Learned estimates of DFT results for materials that may not exist (not simulated directly)

Calculations on Cu6NbVSe8 in P-42m, no. 111 with ML-r²SCAN yield a mean electron effective mass of 1.92 electron masses.
Calculations on Ti4ZnCuO10 in P63cm, no. 185 with ML-r2SCAN+U yield a mean electron effective mass of 8.8 electron masses.